## monoclinic AgLiScF₅ (#15)
ML-DFT-r2SCAN results
energy separation between the two highest valence bands: 0.019 eV

## CsK2Cd2Cl7 (I4/mmm)
ML-r²SCAN+rVV10 results
energy separation between the two highest valence bands: 0.002 eV

## rhombohedral Na₂SiB₃ (#166)
ML-DFT-r2SCAN results
energy separation between the two highest valence bands: 0.082 eV

## Nb(OH)Se (P21/m)
ML-DFT-r2SCAN results
energy separation between the two highest valence bands: 0.221 eV

## monoclinic Fr₂SnBr₂Cl₄ (#12)
ML-r²SCAN+rVV10 results
energy separation between the two highest valence bands: 0.011 eV

## tetragonal Ba₂₀HBrN₁₀F₈ (#139)
ML-DFT-r2SCAN results
energy separation between the two highest valence bands: 0.000 eV

## triclinic C₉H₁₃NO₁₀ (#2)
ML-r²SCAN+rVV10 results
energy separation between the two highest valence bands: 0.048 eV

## tetragonal RbK₂ScN₂ (#139)
ML-DFT-r2SCAN results
energy separation between the two highest valence bands: 0.065 eV